Surrogate-model predictions

With estimated r2SCAN+rVV10, we obtain for Al (001)/baddeleyite-type HfO$_{2}$ ($\bar{1}$11) (remark: this method failed a lab check: a work of adhesion's change between two substrates) a work of separation of 1.2 J/m².

Calculations on LuIr$_{2}$ (100) (Fd$\bar{3}$m) grown on V (110) (Im$\bar{3}$m) with estimated r2SCAN+rVV10 yield a work of separation of 4.9 J/m².